Estimated by a model fitted to DFT

Be on Hf's site next to interstitial vanadium (V, which isn't a vacancy) in monoclinic HfO2 (P21/c) was studied in ML-estimated HSE06 (remark: shallow levels aren't counted), where its ε(2−/3−) − E_v equals 5.47 eV.